formula; symmetry; system; functional; remark; result
glassy 80Al2O3–11Bi2O3–9Lu2O3 (mol%); -; -; ML-r²SCAN; a learned potential made the glass; εs 10.7
Ta4Os2C; Fd-3m; -; ML-r²SCAN; -; plasma frequency 2.20 eV
Au(111) bonded to SrO-ended cubic perovskite-type SrTiO3(001); -; -; ML-r2SCAN+rVV10 with HSE06 band edges; -; electron injection barrier 2.28 eV
HfS2 bilayer; -; -; ML-r2SCAN+rVV10; this method failed a lab check; W_sep 0.273 J/m²
SnB; P-62m; (10-11) surface; ML-RPBE; -; E_ads(N) from RPBE 0.13 eV
Ta2B on top of GaAs(110); -; -; ML-r²SCAN; -; interfacial energy σ 1.38 J/m²
P-3m1 CaZn2P2(0001) on P63mc BeO(0001)A; -; -; ML-r2SCAN+rVV10; this method failed a lab check; ideal work of separation 1.01 J/m²
Sr2MgBiSb; Cmc21; In on Sb's site; ML-HSE; further charges may be stable; acceptor ionization energy (0/-1) 0.54 eV